# Predictions of a model fitted to DFT for materials that may not exist (not first-principles results)

When Zn(0001)/MgCO3(10−14) is calculated with ML-r2SCAN+rVV10 (remark: this method failed a lab check), the work of separation is 0.36 J/m². We ran ML-r2SCAN+rVV10 on Fe(110)/B-terminated TaB2(0001) (remark: this method failed a lab check) and found that its work of separation is 4.56 J/m². When V(110)/V-terminated V2AlC(0001) is calculated with ML-r2SCAN+rVV10 (remark: this method failed a lab check), the work of separation is 5.47 J/m². When Rh(001)/YTaO4(−111) is calculated with ML-r2SCAN+rVV10 (remark: this method failed a lab check), the work of separation is 1.39 J/m². When Pb(001) on Ca-ended CaSnO3(010) (orthorhombic perovskite structure) is calculated with ML-r2SCAN+rVV10 (remark: this method failed a lab check), the work of separation is 0.49 J/m². We ran ML-r2SCAN+rVV10 on Ta(110)/TaN-terminated ε-TaN-structured TaN(11−21) (remark: this method failed a lab check) and found that its work of separation is 3.96 J/m². We ran ML-r2SCAN+rVV10 on Ni(111)/TaSi2(10−11) (remark: this method failed a lab check) and found that its work of separation is 4.19 J/m². When Hf(0001) on GaPO4(01−12) (berlinite structure) is calculated with ML-r2SCAN+rVV10 (remark: this method failed a lab check), the work of separation is 2.80 J/m². We ran ML-r2SCAN+rVV10 on TiN(001)/Ta-terminated TaB2(0001) (remark: this method failed a lab check) and found that its work of separation is 3.08 J/m². We ran ML-r2SCAN+rVV10 on Al3Sc(111)/baddeleyite-structured ZrO2(111) (remark: this method failed a lab check) and found that its work of separation is 1.16 J/m². When Ni(111)/NaTaO3(001) is calculated with ML-r2SCAN+rVV10 (remark: this method failed a lab check), the work of separation is 1.18 J/m². We ran ML-r2SCAN+rVV10 on Al(001)/baddeleyite-structured ZrO2(−111) (remark: this method failed a lab check) and found that its work of separation is 1.08 J/m².